| Crystal | Space group | System | Functional | γ_surf [J/m2] |
|---|---|---|---|---|
| ZnAu5Mn3As9 | Imm2 | (001) surface | ML-r2SCAN | 0.54 |
| Pd5CuAu2 | I4/mmm | (114) surface | ML-r2SCAN | 1.37 |
| BeTc3C2 (10-10) surface | P-6m2, no. 187 | - | ML-r2SCAN | 2.86 |
| Y2Ga3Si2 (001) surface | C2/m, no. 12 | - | ML-r2SCAN | 1.02 |
| Ba11Sr4LaO16 (001) surface | I4/mmm, no. 139 | - | ML-r2SCAN | 0.35 |
| CaPd2Ga3 | P6/mmm | (21-30) surface | ML-r2SCAN | 1.13 |
| Ca2MgF6 (311) surface | Cmce, no. 64 | - | ML-r2SCAN | 0.64 |
| Co14NiIr (103) surface | P4/mmm, no. 123 | - | ML-r2SCAN | 2.50 |
| CsRbNiSb2F10 (100) surface | Pnma, no. 62 | - | ML-r2SCAN | 0.21 |
| silver gallium diselenide (10-14) surface | R-3m, no. 166 | - | ML-r2SCAN | 0.18 |
| DyNi2N (10-13) surface | P6_3/mmc, no. 194 | - | ML-r2SCAN | 1.69 |
| Fe3InS6 (10-1) surface | Pc, no. 7 | - | ML-r2SCAN | 0.33 |